# A fitted model's guesses for real and hypothetical materials

P-4m2 Si3Ge(112) [diamond structure (110)] on R-3m Bi2Se3(0001) was studied in ML-r²SCAN+rVV10, where its shortest distance across the interface equals 2.4 Å.

CuInS2(110) with a Sc3InN(110) overlayer was studied in ML-r²SCAN+rVV10, where its shortest distance across the interface equals 2.5 Å.

CaMg2As2(0001) with a MgAl2O4(110) overlayer was studied in ML-r²SCAN+rVV10, where its shortest distance across the interface equals 1.9 Å.

K2HgO2(110) with a NaBr(110) overlayer was studied in ML-r²SCAN+rVV10, where its shortest distance across the interface equals 2.4 Å.

Within ML-r²SCAN+rVV10, BaAg2(121) with a TiN(100) overlayer, lattice match 4 is found to have a shortest distance across the interface of 2.5 Å.

Within ML-r²SCAN+rVV10, CsPbF3(110) with a SnO(001) overlayer is found to have a shortest distance across the interface of 3.1 Å.

Within ML-r²SCAN+rVV10, CsPbF3(100) with a GaSb(110) overlayer is found to have a shortest distance across the interface of 1.9 Å.

P-6m2 TaN(10-11) on P63/mmc Hf2S(0001) was studied in ML-r²SCAN+rVV10, where its shortest distance across the interface equals 2.5 Å.

Within ML-r²SCAN+rVV10, CdTe(110) with a BaSnO3(110) overlayer is found to have a shortest distance across the interface of 2.2 Å.

Within ML-r²SCAN+rVV10, P63/mmc AgAlO2(11-20) on P63mc AlN(10-10) is found to have a shortest distance across the interface of 1.8 Å.

Within ML-r²SCAN+rVV10, Te(10-10) with a cubic ZnS(100) overlayer is found to have a shortest distance across the interface of 2.7 Å.

MgBr2(0001) with a Pt2Si(112) overlayer was studied in ML-r²SCAN+rVV10, where its shortest distance across the interface equals 3.4 Å.

Within ML-r²SCAN+rVV10, I4/mmm Pt2Si(101) on Pa-3 FeS2(100) is found to have a shortest distance across the interface of 2.3 Å.

Within ML-r²SCAN+rVV10, Si(111) with a PtSn2(110) overlayer is found to have a shortest distance across the interface of 2.4 Å.

Within ML-r²SCAN+rVV10, TaMoN(001) with a Ti9Se2(010) overlayer is found to have a shortest distance across the interface of 2.0 Å.

Within ML-r²SCAN+rVV10, Pnma PbBr2(001) on Cmcm Ta3N5(001) is found to have a shortest distance across the interface of 2.5 Å.

GdScO3(100) with a RbBr(110) overlayer was studied in ML-r²SCAN+rVV10, where its shortest distance across the interface equals 2.7 Å.

Within ML-r²SCAN+rVV10, Hf3Si2(110) with a CuAl(001) overlayer is found to have a shortest distance across the interface of 2.4 Å.

Within ML-r²SCAN+rVV10, P21/m ZrS3(001) on P21/m MoTe2(001) is found to have a shortest distance across the interface of 3.6 Å.

P-43m Cu3VSe4(100) on C2/c Ta2O5(100) was studied in ML-r²SCAN+rVV10, where its shortest distance across the interface equals 2.0 Å.

Pr(0001) with a TaAs2(20-1) overlayer was studied in ML-r²SCAN+rVV10, where its shortest distance across the interface equals 2.8 Å.

CaF2(111) with a NdSe(100) overlayer, lattice match 2 was studied in ML-r²SCAN+rVV10, where its shortest distance across the interface equals 2.5 Å.

Within ML-r²SCAN+rVV10, cubic CdSe(110) with a Fe2O3(0001) overlayer, lattice match 2 is found to have a shortest distance across the interface of 2.3 Å.

PtGe2(110) with a LaS(100) overlayer was studied in ML-r²SCAN+rVV10, where its shortest distance across the interface equals 2.9 Å.